* orthorhombic Hf₃AlN(001)/tungsten(110) (Im-3m) interface: ML-r2SCAN+rVV10 interfacial contact potential -0.99 eV
* tetragonal indium(110)/cubic TbZn(100) interface, lattice match 3: ML-r2SCAN+rVV10 interfacial contact potential 0.74 eV
* P6/mmm LaGa2(0001) on P-6m2 TaN(10-10): ML-r2SCAN+rVV10 interfacial contact potential -2.06 eV
* tetragonal TaMoN(001)/orthorhombic Pd₃S(001) interface: ML-r2SCAN+rVV10 interfacial contact potential -1.95 eV
* tetragonal titanium trialuminide (101)/cubic YAg(110) interface, lattice match 2: ML-r2SCAN+rVV10 interfacial contact potential 1.01 eV
* tetragonal niobium phosphide (001)/cubic potassium(110) interface: ML-r2SCAN+rVV10 interfacial contact potential 2.00 eV
* cubic LuPd(110)/tetragonal Zr₃Ge(110) interface: ML-r2SCAN+rVV10 interfacial contact potential -0.21 eV
* rhombohedral molybdenum diboride (10-14)/cubic copper(110) interface, lattice match 4: ML-r2SCAN+rVV10 interfacial contact potential 0.27 eV
* tetragonal molybdenum dioxide (100)/Ta₄O₅(100) (P4₂/nmc) interface: ML-r2SCAN+rVV10 interfacial contact potential 1.95 eV
* monoclinic Ta₂Se₃(10-1)/cubic lanthanum monosulfide (100) interface: ML-r2SCAN+rVV10 interfacial contact potential 2.51 eV
* cubic lithium(110)/hexagonal ruthenium(10-11) interface, lattice match 4: ML-r2SCAN+rVV10 interfacial contact potential -1.79 eV
* tetragonal indium(101)/monoclinic molybdenum ditelluride (001) interface: ML-r2SCAN+rVV10 interfacial contact potential -0.83 eV
* P6/mmm HfB2(10-11) on Pm-3n Cr3Si(110): ML-r2SCAN+rVV10 interfacial contact potential 0.20 eV
* cubic cobalt disilicide (111)/orthorhombic zirconium monosilicide (010) interface: ML-r2SCAN+rVV10 interfacial contact potential 0.71 eV
* orthorhombic cobalt monoboride (210)/tetragonal niobium arsenide (001) interface: ML-r2SCAN+rVV10 interfacial contact potential 1.30 eV
* cubic zirconium nitride (100)/rhombohedral Pt₃Te₄(0001) interface: ML-r2SCAN+rVV10 interfacial contact potential -2.60 eV